According to ML-r2SCAN+rVV10 with HSE06 band edges, a cubic LuRh2 (100)/rhombohedral Ga3PO7 (11-20) Schottky contact (remark: this method failed a lab check) has an electron barrier height of 1.05 eV.
According to ML-r2SCAN+rVV10 with HSE06 band edges, an orthorhombic ScGe2 (010)/cubic Rb2O (110) Schottky contact, lattice match 2 (remark: this method failed a lab check) has an electron barrier height of 0.92 eV.
At the ML-r2SCAN+rVV10 with HSE06 band edges level, a cubic Au (110)/CaPtO3 (010) [Pnma] Schottky contact, lattice match 4 (remark: this method failed a lab check) shows an electron barrier height of 0.96 eV.
According to ML-r2SCAN+rVV10 with HSE06 band edges, a cubic HoRh (110)/tetragonal InGaAs2 (112) [zincblende (110)] Schottky contact (remark: this method failed a lab check; 4f levels left out) has an electron barrier height of -0.11 eV.